Surrogate-model predictions (not simulated directly):

the Sr3Zn2O5(001) surface (space group Immm) (from the bulk band edges) was studied in ML-HSE, where its valence band maximum below the vacuum level equals 3.9 eV.
The (11-21) surface of AcCoIrO6 (space group P312) (from the bulk band edges) was studied in ML-r²SCAN+U, where its valence band maximum below the vacuum level equals 5.9 eV.
Within ML-r²SCAN, the BaZrP2O8(10-10) surface (space group P-3m1) (from the bulk band edges) is found to have a valence band maximum below the vacuum level of 8.9 eV.
The (111) surface of BaMnSc2O6 (space group P21/c) (from the bulk band edges) was studied in ML-r²SCAN+U, where its valence band maximum below the vacuum level equals 6.0 eV.
the Sr2SeCl2(0001) surface (space group P-3m1) (from the bulk band edges) was studied in ML-HSE, where its valence band maximum below the vacuum level equals 6.8 eV.
the gallium trifluoride(210) surface (space group Pm-3m) (from the bulk band edges) was studied in ML-HSE, where its valence band maximum below the vacuum level equals 12.1 eV.
Within ML-r²SCAN, the (01-1) surface of LiSr2TcN4 (space group P1) (from the bulk band edges) is found to have a valence band maximum below the vacuum level of 3.2 eV.
the ordered Rb0.5Li0.5F2(010) surface (space group P21/c) (from the bulk band edges) was studied in ML-r²SCAN+U, where its valence band maximum below the vacuum level equals 8.3 eV.
Within ML-r²SCAN, the strontium tellurite(001) surface (space group P21/c) (from the bulk band edges) is found to have a valence band maximum below the vacuum level of 5.4 eV.
Within ML-HSE, the (0001) facet of Bi2O2(CN2) (space group P-3m1) (from the bulk band edges) is found to have a valence band maximum below the vacuum level of 6.0 eV.
Within ML-HSE, the (001) surface of HoMnS2 (space group Pnma) (from the bulk band edges) (remark: 4f levels left out) is found to have a valence band maximum below the vacuum level of 5.6 eV.
the calcium metaborate(0001) surface (space group R-3m) (from the bulk band edges) was studied in ML-HSE, where its valence band maximum below the vacuum level equals 7.3 eV.
The (001) surface of Sr3Hf2O5F4 (space group I4/mmm) (from the bulk band edges) was studied in ML-r²SCAN, where its valence band maximum below the vacuum level equals 5.8 eV.
The (1-22) surface of Li4Cr5F30 (space group P-1) (from the bulk band edges) was studied in ML-r²SCAN+U, where its valence band maximum below the vacuum level equals 8.9 eV.
the YAgTeS(0001) surface (space group R-3m) (from the bulk band edges) was studied in ML-r²SCAN+rVV10, where its valence band maximum below the vacuum level equals 5.3 eV.
Within ML-HSE, the BaTiZnCoN5(10-1) surface (space group C2/m) (from the bulk band edges) is found to have a valence band maximum below the vacuum level of 4.4 eV.